Estimates for ideal, clean interfaces

ML-estimated r²SCAN+rVV10 gives fcc Ag(111) deposited on rock-salt LiI(111) (remark: this method failed a lab check: work of separation) a work of separation (WoS) of 0.45 J/m^2.

ML-estimated r²SCAN+rVV10 gives cubic Nb₃Ge(100) deposited on monoclinic Y₂Si₂O₇(110) (remark: this method failed a lab check: work of separation) a work of separation (WoS) of 1.31 J/m^2.